crystal	space group	theory	remark	result
Li2La5NpO12	R-3	ML-r2SCAN	-	static dielectric constant 20
NiZr2Sr3P6(21-30) surface	P-6, #174	ML-r2SCAN	-	surface energy 0.9 J/m²
ordered Sr0.8Ba0.2ZrO3(001) surface	C2/m, #12	ML-r2SCAN+rVV10	-	surface energy 1.4 J/m²
Sr3CuAu2	Cmcm	ML-r2SCAN+rVV10	-	bulk modulus 38 GPa
In2Os3Sb	Cmcm, #63	ML-r2SCAN	-	formation energy 0.2 eV per atom
tetragonal NbPd3(112) on cubic Si(100)	-	ML-r2SCAN+rVV10	this method failed a lab check	work of separation 3.4 J/m²
Fddd Sc2S3(001) on P63/mmc MoS2(0001)	-	ML-r2SCAN+rVV10	this method failed a lab check	work of separation 0.3 J/m²
PF3	Pna21	ML-r2SCAN+rVV10	-	mean electron effective mass 1.9 electron masses